Within ML-HSE06 hybrid DFT, LiSr2FeN2 [P42/mmc] is found to have a predicted energy gap of 1.2 eV.
Y2MgSnO6 [P21/c] was studied in an ML model of an optimally tuned hybrid with spin-orbit coupling, where its predicted energy gap equals 6.9 eV.